Machine-learning estimates, not calculations

According to ML-predicted r²SCAN+rVV10, Nb2GaC(0001) (P63/mmc) covered by YIr2(111) (Fd-3m) has an ideal work of separation of 4.35 J m-2. At the ML-predicted r²SCAN+rVV10 level, Nb2B3(010) (Cmcm) covered by Nb4N5(100) (I4/m) shows an ideal work of separation of 3.05 J m-2. At the ML-predicted r²SCAN+rVV10 level, Fm-3m TaC(100) on P42/mnm ZnSb2O6(100) (remark: this method failed a lab check: work of separation) shows an ideal work of separation of 2.35 J m-2. At the ML-predicted r²SCAN+rVV10 level, CuInO2(01-12) (R-3m) covered by Ti3AlN(111) (Pm-3m) (remark: this method failed a lab check: work of separation) shows an ideal work of separation of 3.24 J m-2. At the ML-predicted r²SCAN+rVV10 level, SrGa4(112) (I4/mmm) covered by Pt(100) (Fm-3m) shows an ideal work of separation of 3.9 J m-2. At the ML-predicted r²SCAN+rVV10 level, Imm2 Cu2SnTe3(010) on P63/mmc Be(0001) shows an ideal work of separation of 0.94 J m-2. According to ML-predicted r²SCAN+rVV10, GeO2(110) (P42/mnm) covered by LiRhO2(10-14) (R-3m) has an ideal work of separation of 1.39 J m-2. According to ML-predicted r²SCAN+rVV10, Mo3Ge(111) (Pm-3n) covered by MgB2(10-10) (P6/mmm) has an ideal work of separation of 5.99 J m-2. At the ML-predicted r²SCAN+rVV10 level, Ta2O5(110) (C2/c) covered by Ir(100) (Fm-3m) (remark: this method failed a lab check: work of separation) shows an ideal work of separation of 1.43 J m-2. At the ML-predicted r²SCAN+rVV10 level, CdS(11-20) (P63mc) covered by Mo3Ge(100) (Pm-3n) (remark: this method failed a lab check: work of separation) shows an ideal work of separation of 2.02 J m-2. At the ML-predicted r²SCAN+rVV10 level, InAs(110) (F-43m) covered by GeS(100) (Pnma) shows an ideal work of separation of 0.34 J m-2. At the ML-predicted r²SCAN+rVV10 level, P6/mmm ScB2(11-20) on P42/mnm CrO2(101) shows an ideal work of separation of 3.76 J m-2. At the ML-predicted r²SCAN+rVV10 level, Sm2O2S(0001) (P-3m1) covered by SbI3(0001) (R-3) shows an ideal work of separation of 0.37 J m-2. At the ML-predicted r²SCAN+rVV10 level, C2/m TaTe2(20-1) on Pnma Ni2Ge(001) shows an ideal work of separation of 1.45 J m-2. At the ML-predicted r²SCAN+rVV10 level, HfB2(0001) (P6/mmm) covered by Al(110) (Fm-3m) shows an ideal work of separation of 3.8 J m-2. At the ML-predicted r²SCAN+rVV10 level, CeO2(110) (Fm-3m) covered by Cu(111) (Fm-3m) (remark: this method failed a lab check: work of separation) shows an ideal work of separation of 1.11 J m-2. At the ML-predicted r²SCAN+rVV10 level, RbTbSe2(0001) (R-3m) covered by SnS2(0001) (P-3m1) shows an ideal work of separation of 0.34 J m-2. According to ML-predicted r²SCAN+rVV10, CdS(10-10) (P63mc) covered by PdTe2(0001) (P-3m1) (remark: this method failed a lab check: work of separation) has an ideal work of separation of 0.49 J m-2. At the ML-predicted r²SCAN+rVV10 level, Zn3Mo2O9(001) (P21/m) covered by Ag(111) (Fm-3m) (remark: this method failed a lab check: work of separation) shows an ideal work of separation of 0.74 J m-2. At the ML-predicted r²SCAN+rVV10 level, the Rh(001)/SrHfO3(001) (orthorhombic perovskite type) interface (remark: this method failed a lab check: a work of adhesion's change between two substrates) shows an ideal work of separation of 1.69 J m-2. According to ML-predicted r²SCAN+rVV10, Cmcm TiSi2(021) on P42/mnm V8N(100) has an ideal work of separation of 4.58 J m-2. According to ML-predicted r²SCAN+rVV10, the Zn(0001)/MoO2(100) (tugarinovite type) interface (remark: this method has passed no lab check, and failed one on pairs that react) has an ideal work of separation of 0.76 J m-2. At the ML-predicted r²SCAN+rVV10 level, ZrSe3(101) (P21/m) covered by GaAs(100) (F-43m) shows an ideal work of separation of 0.85 J m-2. According to ML-predicted r²SCAN+rVV10, Pm-3m ScF3(110) on C2 BaTi2O5(10-1) has an ideal work of separation of 1.34 J m-2.